{"formula": "ZnSb2", "sg": "Pna21, #33", "xc": "ML-r2SCAN", "elastic constant (C33) [GPa]": 85}